Machine-learning estimates, not calculations

monoclinic gallium(III) oxide, defect pair of a Ga vacancy and a B dopant on a Ga site | surrogate HSE (remark: shallow levels aren't counted) | E(-1/+1) - E_VBM: 1.43 eV
hafnon (hafnium orthosilicate), defect pair of a Zr dopant on a Si site and a Zn dopant on a Hf site | estimated HSE | E_bind for Fermi level at the valence band maximum (positive = bound): 0.62 eV
w-aluminum nitride, defect pair of a Sn dopant on an Al site and a Ga dopant on a N site | ML-HSE | E_bind for Fermi level at the valence band maximum (positive = bound): -1.42 eV
Sc2O3 (space group Ia-3), As migration by the interstitial mechanism, bixbyite, charge +1 | surrogate HSE | migration barrier: 1.21 eV